However they are worded, all statements below give machine-learned estimates of the named method's results, not calculations or measurements. Some random noise has been added.

Q: What is the surrogate HSE binding energy (neutral defects, positive = bound) for the (Nb_Si + Taᵢ) complex in zinc-blende SiGe (chemically ordered alloy)? A: 1.6 eV.
At the surrogate r²SCAN level, the interfacial segregation energy for niobium dihydride (relaxed from COD 9009022) on silicon(110) with Sn at a site normally held by Si at the interface (remark: an idealized interface) is about -0.46 eV.
Result for the complex formed when one O atom in an interstitial position joins a dopant-vacancy complex of composition As4V in elemental silicon, surrogate HSE level, trap binding energy (last interstitial only, all species neutral, positive if trapped): 0.6 eV.
Result for the platinum/germanium(110) interface with the Ga-on-Ge substitution (remark: an idealized interface), surrogate r²SCAN level, segregation energy per atom (most stable interface position minus a position inside the semiconductor): about -1.1 eV.
For the Pt adatom immediately neighbouring the La-on-Mo substitution in 1L-MoSe2, the surrogate HSE neutral binding energy (referenced to the two isolated neutral defects, positive if pairing is favoured) is 2.2 eV.
Entry for tungsten(110) in contact with lanthanum phosphate (010) across an interface containing 4.6e14 F atoms per square centimetre (remark: not checked against measurements): surrogate r²SCAN film-substrate work of separation (including relaxation, with the impurity remaining on the surface where it is more stable) = about 0.91 J m⁻².
For substitutional Se at the silicon(111) face beneath a layer of PdSn (remark: an idealized interface), the dopant segregation energy expected from surrogate r²SCAN is about -1.5 eV.
For the (Zn$_\text{i}$–Al$_\text{i}$) defect complex in α-Ge, surrogate HSE gives the association energy (neutral defects, energy cost of separating the pair) as about 1.1 eV.
According to surrogate r²SCAN, the interface segregation energy (lowest-energy interface site minus semiconductor bulk site) for an interface between Mo3Ge and silicon(110) containing P on a host lattice site (remark: an idealized interface) equals about -0.9 eV.
What does surrogate HSE give for the binding energy (drop in energy from two distant neutral defects to one neutral pair) of an extra Co atom on the monolayer immediately neighbouring an added F atom on top of the layer in 1L-WS2? 4.1 eV.
As for a C_Zn-Ag_Zn pair in wurtzite ZnO (P6_3mc, No. 186), the E_bind (positive if bound) for neutral pair from neutral constituents with surrogate HSE comes out at about 2.9 eV.
When the rhodium(111)/PdCoO2(01-12) boundary decorated with 0.25 ML of Zr (remark: this method has passed no lab check, and failed one on pairs that react) is treated with surrogate r2SCAN+rVV10, the relaxed work of separation is 2.85 J m⁻².
The surrogate r²SCAN segregation energy (negative when the best interface site is more stable than a site inside the semiconductor) for interstitial Cl where Si0.6Ca0.4O1.16N0.29 meets SiGe(100) (remark: an idealized interface; a learned potential made the glass) is -1.92 eV.
In this work, the work of separation (relaxed, with the impurity staying on whichever surface gives the lower energy) for Si-ended pentatungsten trisilicide (110) covered first with 8.2 F atoms per square nanometre and then with antimony(0001) (remark: this method has passed no lab check, and failed one on pairs that react) at the surrogate r2SCAN+rVV10 level is 0.7 J m⁻².
We consider the (Ga(Cd)–Hfᵢ) defect complex in zinc-blende cadmium(II) telluride, for which the surrogate HSE complex binding energy (neutral defects, energy cost of separating the pair) is 0.9 eV.
The surrogate r2SCAN+rVV10 data give the interfacial work of separation for Nb-ended niobium diboride (0001) coated with lead(111), with 6.7 atoms of Ti per square nanometre at the boundary (remark: this method has passed no lab check, and failed one on pairs that react) as about 2.87 J m⁻².
The surrogate HSE number for the binding energy of the complex (positive means attraction) for neutral pair from neutral constituents of interstitial Co next to interstitial Ru in diamond cubic Si (Fd-3m) is 0.7 eV.
The surrogate r2SCAN+rVV10 data give the relaxed adhesion energy (work per area to split the interface, minimized over which surface keeps the impurity) for the silver(111)/Ti-ended Ti2SC(0001) junction incorporating 9.7 atoms of Cl per square nanometre (remark: this method has passed no lab check, and failed one on pairs that react) as 0.4 J m⁻².
